## Li(110) on MgO(110) (rock salt structure)
ML-r²SCAN+rVV10 with HSE06 band edges results
n-type Schottky barrier: 2.11 eV

## Ca3Fe3Sb3PIr2 (#82)
ML-DFT-r2SCAN results
estimated band-gap energy: 0.00 eV

## CaMg(CO3)2 (R-3), Mg on Ca's site, in the growth that favours it most
ML-r²SCAN with HSE06 band edges results
remark: further charges may be stable
ΔHf (EF = E_VBM + Eg/2): 0.51 eV

## Ba6Lu3BTe2O10 (#123)
ML-DFT-r2SCAN results
electron effective mass: 0.66 m0

## Zr3Si (P42/n), (110) surface
ML-RPBE results
sulfur adsorption energy calculated with the RPBE functional: -3.13 eV

## sodium metaantimonate (#148)
ML-DFT-r2SCAN results
static k value: 7.3

## PdGeS3 (#12), substitutional Mn on the Ge site
an ML model of the study of a defect (r²SCAN+rVV10, against HSE06's band edges) results
remark: further charges may be stable
E_form (mid-gap Fermi level, growth conditions favoring the defect): 1.28 eV

## Cu2Sc2O5 (#119), neutral O vacancy defect, O-rich regime
ML-DFT-r2SCAN results
formation enthalpy: 2.33 eV

## Cu2HgSiS4(110)/Ca2GeO4(100)
ML-r²SCAN+rVV10 with HSE06 band edges results
valence band discontinuity ΔEv (positive if higher in Cu2HgSiS4): 1.96 eV

## MnRh4Sn6 (#121), (101) surface
ML-DFT-r2SCAN results
E_ads of NH3 (r2SCAN): -0.99 eV

## Ni host with Y solute at T = 400 K
ML-DFT-r2SCAN results
GB segregation free energy: -1.69 eV

## Al2Ge2O7 (#10), (10-1) surface
ML-DFT-r2SCAN results
E_vac − E_VBM: 8.05 eV

## MgGa2Te2S2 (#96), Te vacancy defect
ML-DFT-HSE06 results
remark: further charges may be stable
(1+/0) defect level above the top of the valence band: 0.80 eV

## Pm-3m K3OI(100) on Fm-3m K2S(111)
ML-r²SCAN+rVV10 results
remark: this method failed a lab check
work of separation: 0.56 J/m^2

## interface between TiAl and 6H-SiC(0001)
ML-r²SCAN with HSE06 band edges results
remark: this method failed a lab check
n-type Schottky barrier: 0.67 eV

## GaCr(CN)6 (P63/mmc), (11-20) surface, from the bulk band edges
ML-DFT-r2SCAN results
E_vac − E_VBM: 6.93 eV

## Cs2Ga2Sb2O7 (#164)
ML-DFT-r2SCAN results
mh: 8.2 m0

## (Rb,V)Ox-inserted amorphous SiO2/HfO2 (inserted cations: 75% Rb, 25% V)
ML-DFT-r2SCAN results
remark: a learned potential made the glass; this method failed a lab check; the HfO2 is largely crystalline
change in threshold voltage: -1.610 V

## crystalline Zr3NiC4 on top of amorphous HfO2
ML-DFT-r2SCAN results
remark: a learned potential made the glass
unrelaxed work of adhesion: 2.34 J/m^2

## Rb3LaTeSe3S3 (#40), evaluated at temperature T = 300 K
ML-DFT-r2SCAN results
κL (isotopically pure): 0.55 W m-1 K-1

## interface between Nb3Ga and SiGe(001)
ML-r²SCAN with HSE06 band edges results
remark: this method failed a lab check
n-type Schottky barrier: 0.51 eV

## monolayer α-In2Se3 (octahedral In down) on Pd(111)
ML-r²SCAN+rVV10 results
rigid work of separation: 1.64 J/m^2

## magnesium gallium oxide (#91), substitutional Li on the Mg site
ML-r²SCAN with HSE06 band edges results
remark: further charges may be stable
(0/1-) defect level above the top of the valence band: 1.47 eV

## Nb5Ga3 (#140), Ga_Nb + Nb_Ga antisite pair, charge: 0
ML-DFT-r2SCAN results
antisite pair formation energy (nearby sites): 2.24 eV